Estimates for ideal, clean interfaces

{"compound": "ZrSi(001)/Zr₃GeO₈(101)", "method": "ML-r2SCAN+rVV10", "remark": "this method failed a lab check: work of separation", "work per unit area to separate the interface into two free surfaces [J/m2]": 1.78}
{"compound": "BaTe₂(112)/wurtzite CuI(101̄0)", "method": "ML-r2SCAN+rVV10", "work per unit area to separate the interface into two free surfaces [J/m2]": 0.63}